- amorphous Se₄₄Te₃₁Sb₁₇Ga₈: ML-r²SCAN+rVV10 (remark: a learned potential made the glass) density ρ 5.28 g/cm³